1. a-B0.6Sc0.4O1.5/SiGe heterojunction: ML-r2SCAN with hybrid band edges (remark: a learned potential made the glass; this method failed a lab check) electron barrier from SiGe into B0.6Sc0.4O1.5 2.8 eV
2. a-Tb0.6Si0.4O1.46N0.16/4H-SiC heterojunction: ML-r2SCAN with hybrid band edges (remark: a learned potential made the glass; this method failed a lab check; 4f levels left out) electron barrier from 4H-SiC into Tb0.6Si0.4O1.46N0.16 1.2 eV
3. a-Si0.6Ca0.4O1.6/4H-SiC heterojunction: ML-r2SCAN with hybrid band edges (remark: a learned potential made the glass; this method failed a lab check) electron barrier from 4H-SiC into Si0.6Ca0.4O1.6 1.9 eV
4. amorphous Al0.6B0.4O1.5 on 4H-SiC: ML-r2SCAN with hybrid band edges (remark: a learned potential made the glass; this method failed a lab check) electron barrier from 4H-SiC into Al0.6B0.4O1.5 1.7 eV
5. a-Y2O3/InGaSb2 heterojunction: ML-r2SCAN with hybrid band edges (remark: a learned potential made the glass; this method failed a lab check) electron barrier from InGaSb2 into Y2O3 2.6 eV
6. a-Hf0.6Ge0.4O2/3C-SiC heterojunction: ML-r2SCAN with hybrid band edges (remark: a learned potential made the glass; this method failed a lab check) electron barrier from 3C-SiC into Hf0.6Ge0.4O2 1.8 eV
7. a-Pr0.7Ga0.3O1.5/4H-SiC heterojunction: ML-r2SCAN with hybrid band edges (remark: a learned potential made the glass; this method failed a lab check; 4f levels left out) electron barrier from 4H-SiC into Pr0.7Ga0.3O1.5 0.0 eV
8. a-Al0.6La0.4O1.5/1L MoTe2 heterojunction: ML-r2SCAN with hybrid band edges (remark: a learned potential made the glass; this method failed a lab check) electron barrier from MoTe2 into Al0.6La0.4O1.5 2.5 eV